Estimates, from a fitted model

Columns: ML-estimated atomic volume [Å³]; ML-estimated enthalpy of formation [eV/atom]; ML-estimated thermal conductivity [W/(m K)]; ML-estimated Debye temperature θ_D [kelvins]
As8I3O10 = 19.9 -1.09 1.81 213
CuSi6F5 (Cmcm) = 16.4 -1.44 2.91 377
InHO = 14.8 -0.96 4.49 240
Nd7PS8O4 (Pbam) = 20 -2.66 1.33 309
ZnB4H6ClO3 = 11.0 -0.98 1.87 325
HgEr2SrO5 = 14.3 -3.01 1.50 319
AlH12C2I3N2 = 14.8 -0.38 1.30 187
AgVH6Al4O2F6 = 10.0 -2.16 2.32 500
Al2Sr2B4O11 = 11.4 -3.12 3.18 498
H10AuC6Br (P4_1) = 11.1 0.01 1.69 199
NbYAsO = 16.6 -2.10 4.87 335
Zr5Al1.62Si1.38 = 19.6 -0.72 10.9 385
Sr8EuAg4Sb3O20 = 14.4 -2.29 1.77 341
SrNd2CoO5 = 14.0 -3.02 1.88 372
Ba3GaPS7 = 26 -1.63 0.97 238
CdSi2O5 = 10.3 -2.67 4.04 563
NaCr3BaP7 = 18.0 -0.59 2.84 377
Sn0.86Bi0.14O1.9009 = 12.3 -1.86 10.5 468
La0.92Er0.08H4S2NO8 = 11.1 -1.67 1.63 344
ZnZrRb2B2O7 = 13.6 -2.75 1.60 376
Ni4ZrGe = 12.9 -0.51 10.2 401
Sc2SeMo12O68 = 17.1 -1.29 2.30 248
Sn3Fe3K = 21 -0.09 3.70 240
Co2Ba3Br2O5 = 19.6 -2.26 1.64 243
Mn3Sr2P2O2 = 16.7 -1.68 2.89 309
BaH12Ni2O9 = 8.5 -1.29 2.08 405
GdCu2AuIn = 18.2 -0.45 24.4 221
Na2TeH6O10 = 10.7 -0.92 1.17 337
PdLa6I10 = 40 -1.56 0.60 130
Rh3Al4 = 14.5 -0.97 45.1 458
K2As2H2PdO8F2 = 13.9 -1.57 1.47 295
CaBH5 = 9.5 -0.41 4.16 490